Calculated results with some random noise added

approximate r2SCAN run on monoclinic HfO2, Au hopping between interstitial positions, triply positive finished: 3D migration barrier = 3.84 eV